Machine-learning estimates, not calculations

| Formula | Method | Work of separation [J/m²] |
|---|---|---|
| Pnnm FeAs₂(010)/R-3m SrCN₂(01-12) | surrogate r2SCAN+rVV10 | 0.3 |